At the ML-DFT-HSE06 level, NiS₆SnTe in #39 shows a predicted Eg of 1.08 eV. According to ML-DFT-HSE06, H₂₄I₂O₂S₄Sm₆ in #14 (remark: 4f levels left out) has a predicted Eg of 3.55 eV. At the ML-DFT-HSE06 level, Rb7InAs8Sb16 in P1 shows a predicted Eg of 1.45 eV. According to ML-DFT-HSE06, Ga₅MgRh₂ in #187 has a predicted Eg of 0.00 eV. According to ML-DD-r2SCANH with spin-orbit coupling, LiGaS2 in Fd-3m has a predicted Eg of 2.73 eV. At the ML-HSE06+D3 level, SSeSiZn in #47 shows a predicted Eg of 0.30 eV. According to ML-DFT-HSE06, Ge₃SeSnTe₃Y₈ in #8 has a predicted Eg of 0.00 eV. At the ML-DFT-HSE06 level, EuH₁₅KNi₄Th₃ in #216 shows a predicted Eg of 0.08 eV. At the ML-GW (G₀W₀@r2SCAN) level, MgF2 in Fm-3m shows a predicted Eg of 11.24 eV. According to ML-DFT-HSE06, BaCuSe₂ in #122 has a predicted Eg of 0.00 eV. At the ML-DFT-HSE06 level, CsH₆InRu in #149 shows a predicted Eg of 3.14 eV. At the ML-DFT-HSE06 level, InMg₂Se₆Tc in #5 shows a predicted Eg of 0.42 eV. At the ML-DFT-HSE06 level, Tl3Ce2YS6 in C2/m shows a predicted Eg of 2.70 eV. At the ML-DFT-HSE06 level, Br₄₀Pd₇Sn₂Tl₂₂ in #166 shows a predicted Eg of 1.60 eV. At the ML-G0W0 with spin-orbit coupling level, AgCuHgSiSe4 in Pc shows a predicted Eg of 0.75 eV. At the ML-DFT-HSE06 level, AgCl₆KNa in #5 shows a predicted Eg of 1.42 eV.